Surrogate-model predictions

According to ML-predicted HSE06, a fluorine interstitial paired with an extra, interstitial iron atom in monoclinic HfO2 has an association energy for F_i(0) + Fe_i(+3) → F_i–Fe_i(+3) of 0.74 eV.
At the ML-estimated hybrid DFT (HSE06) level, Zn on Mo's site next to interstitial vanadium (V, which isn't a vacancy) in 2H-MoS2 (space group P63/mmc) shows a binding energy (positive if they attract) (Zn_Mo(-1) + vanadium_i(+2) → Zn_Mo–vanadium_i(+1)) of 1.77 eV.
At the ML-predicted HSE06 level, the Sc_B-Si_B complex in bulk hexagonal BN shows a binding energy (positive if they attract) (between neutral defects) of 0.6 eV.
At the surrogate HSE06 level, a germanium atom occupying a gallium site next to a Li_i interstitial in wurtzite GaN shows a fixed-charge binding energy (q = +2) of -0.48 eV.
At the surrogate HSE06 level, the Mg_Ti-Nb_Ti complex in anatase (TiO2) shows a reaction energy gain for Mg_Ti(+1) + Nb_Ti(+1) → Mg_Ti–Nb_Ti(+2) of 0.05 eV.
At the surrogate HSE06 level, beryllium at a zinc site paired with a tin atom occupying a zinc site in wurtzite ZnO (space group P63mc) shows a binding energy of the complex formed via Be_Zn(0) + Sn_Zn(+2) → Be_Zn–Sn_Zn(+2) of 0.18 eV.
At the ML-predicted HSE06 level, F on C's site next to interstitial C in diamond (C) shows a binding energy associated with F_C(+2) + C_i(0) → F_C–C_i(+2) of 5.36 eV.
At the ML-estimated HSE06 level, the Zn_Si-Zn_Si pair in α-quartz SiO2 shows a binding energy with the Fermi level at the valence band's top of 1.34 eV.
According to ML-estimated HSE06, a complex of substitutional C on the Ga sublattice and Ge at a Ga site in β-Ga2O3 has a defect-pair binding energy for C_Ga(+1) + Ge_Ga(+1) → C_Ga–Ge_Ga(+2) of -0.04 eV.
According to ML-predicted HSE06, a nearest-neighbor pair of Ti on the In site and substitutional Hf on the In sublattice in zinc-blende InP (space group F-43m) has a binding energy (positive if they attract) (Fermi level at mid-gap) of -0.28 eV.
At the ML-predicted HSE06 level, the B_Sc-Cl_i pair in bixbyite Sc2O3 shows a binding energy (positive if they attract) (B_Sc(+1) + Cl_i(+2) → B_Sc–Cl_i(+3)) of 1.2 eV.
At the ML-HSE06 level, substitutional Fe on the La sublattice beside Ca in place of one La atom in A-type La2O3 shows a binding energy when E_F lies at mid-gap of 0.1 eV.
According to surrogate HSE06, a C_Mg substitution paired with an extra, interstitial Cr atom in B1 MgO has a binding energy (positive if they attract) (C_Mg(+2) + Cr_i(+3) → C_Mg–Cr_i(+5)) of -0.76 eV.
At the surrogate HSE06 level, Ni at an interstitial site adjacent to one Li atom in an interstitial position in Ge-I shows a binding energy with the Fermi level at mid-gap of 0.11 eV.
According to ML-predicted HSE06, the F_O-Li_Hf pair in HfZrO4 (space group Pc) (an ordered alloy) has a binding energy for E_F pinned at mid-gap of 1.19 eV.
At the surrogate HSE06 level, Hf on Ga's site next to Si on In's site in CuAu-I ordered InGaAs2 (space group P-4m2) (an ordered alloy) shows a neutral complex dissociation energy of -0.23 eV.